Q: What does ML-DD-RSH-CAM give for Sn on Zn's site in ZnSnAs2 (I-42d) (remark: further charges may be stable)?
A: The charge-state transition level (1+/0) referenced to the VBM is 0.84 eV.

Q: What does ML-r²SCAN+U give for BaCrV2O8 (barium chromium vanadium oxide) (P-3m1)?
A: The bulk modulus B is 75 GPa.

Task: estimate the ML-DFT-r2SCAN result for Fe6Ru2Sb (P-3m1).
Answer: bulk modulus B 171 GPa

Task: estimate the ML-DFT-r2SCAN result for Ti3Rh2Cu intermetallic (P4/mmm).
Answer: intraband plasma frequency 3.90 eV

Q: What does ML-r²SCAN+rVV10 give for cubic SrS(100)/tetragonal ZrO2(100), lattice match 3 (remark: this method failed a lab check)?
A: The work of separation is 0.89 J/m^2.

Task: estimate the ML-r²SCAN+U result for Ag3NiNbO5 (P2/c).
Answer: ΔHf -1.39 eV per atom

Task: estimate the ML-r²SCAN+rVV10 with HSE06 band edges result for cubic LiBr(110) grown on tetragonal AgIn5Se8(001).
Answer: valence band discontinuity ΔEv (positive if higher in the film) -1.23 eV

Task: estimate the ML model of a dielectric-dependent hybrid + SOC result for SrZr0.5Hf0.5O3/Ba0.5Ca0.5Sn0.75Ti0.25O3 on LaGaO3(001) (remark: this method failed a lab check).
Answer: valence band discontinuity ΔEv (positive if higher in the first layer) 0.16 eV